Approximate values from a learned model for materials that may not exist:

Compound, Functional, Valence band offset ΔEv (positive if lower in Cu2ZnSnS4) [eV]
"Pa-3 PtAs2(100) on I-4 Cu2ZnSnS4(001), fit 2", ML-r2SCAN+rVV10 with HSE06 band edges, 0.35